K₃Sb (space group #225), W dopant on a Sb site (WSb) by ML-r²SCAN+rVV10 with HSE06 band edges (remark: further charges may be stable) → ε(0/+1) − Ev 0.83 eV
trigonal Ti₂C (space group #166), (101̄7) face by ML-r2SCAN → specific surface energy 2.19 J m-2
Ag5B3SbXeF29 (space group P1) by ML-r²SCAN+rVV10 → mh* 8.4 m₀
Nb₃Nd₆RbO₁₇ (space group #147) by ML-r2SCAN → mh* 5.8 m₀
crystalline HfZnN2 on amorphous ZrO2 with 4.5 O/nm² between them by ML-r2SCAN (remark: a learned potential made the glass; this method failed a lab check) → effective metal work function 4.15 eV
Mn4NbC5 (space group I4/m) by ML-r2SCAN → G 162 GPa
SiO₂(100) [I4̄2d]/antiperovskite Ti₃InN(100) stack by ML-r²SCAN+rVV10 (remark: this method failed a lab check) → W_sep 2.77 J m-2
Nb₂MgO₄ (space group #57), (001) face by ML-r2SCAN → specific surface energy 1.77 J m-2
Sc15In16SbO48 (space group R3), Sb vacancy by ML-r²SCAN with HSE06 band edges (remark: further charges may be stable) → ε(0/+1) − Ev 0.75 eV
GaAl₃Ta₃S₆NO₆ (space group #13) by ML-r2SCAN (remark: without LO-TO splitting) → highest-frequency Γ mode without LO–TO splitting 955 cm⁻¹
SnAlN (space group #31) by ML-r²SCAN+rVV10 → bulk modulus B0 93 GPa
Cd₃Mg₂S₅ (space group #119) by ML-r²SCAN+rVV10 → predicted band gap 2.32 eV
TiRhYO₅ (space group #14) by ML-r2SCAN (remark: without LO-TO splitting) → highest-frequency Γ mode without LO–TO splitting 752 cm⁻¹
Ge₃₇Nb₂₂Te₄₁ glass by ML-r²SCAN+rVV10 (remark: a learned potential made the glass) → per-atom formation energy -0.10 eV per atom
As₁₇Ba₂₃S₂₂Sb₃₈ glass by ML-r2SCAN (remark: a learned potential made the glass) → DC dielectric constant 25.0
CuGa₅Hf₃O₁₆ (space group #8), (111̄) face, from the bulk band edges by ML-HSE06 → IP 8.01 eV
Zn₀.₁₈₇₅Cd₀.₄₃₇₅Mg₀.₃₇₅S/ZnSe₁₋ₓTeₓ (x = 0.375) heterojunction, (001) orientation, at the in-plane lattice constant of GaAs by ML-HSE06 with spin–orbit coupling (remark: this method failed a lab check) → VBO (Zn₀.₁₈₇₅Cd₀.₄₃₇₅Mg₀.₃₇₅S relative to ZnSe₀.₆₂₅Te₀.₃₇₅) -1.58 eV
Sn₃Sr₃Te₆S₂ (space group #2) by ML-r2SCAN → εs 19.8
Ge2Te12PPd3 (space group I4/mmm) by ML-r²SCAN+rVV10 → G 21.1 GPa
film of Ni₂Ge on c-BN(110) by ML-r²SCAN with HSE06 band edges (remark: this method failed a lab check) → φBn 2.85 eV
Pd(111)/monolayer BiOI by ML-r²SCAN+rVV10 → work of separation without relaxation 0.88 J m-2
Al₁₃Hg₄Si₄ (space group #216) by ML-r2SCAN → intraband plasma frequency 3.92 eV
film of Zr₀.₆Ga₀.₄O₁.₈ on Ge by ML-r²SCAN with hybrid band edges (remark: a learned potential made the glass; this method failed a lab check) → CBO (Zr₀.₆Ga₀.₄O₁.₈ relative to Ge) 1.98 eV
HgMg3O4 (space group I-42m), (102) surface by ML-r²SCAN+rVV10 → IP 5.71 eV